These calculated values have been blurred a little, so none is exact

Calculations on N on O's site next to interstitial Cu in monoclinic HfO2 (space group P21/c) with approximate HSE06 yield a complex binding energy for N_O (q = 0) + Cuᵢ (q = +2) -> (N_O–Cuᵢ) (q = +2) (energy cost of separating the pair) of 0.5 eV.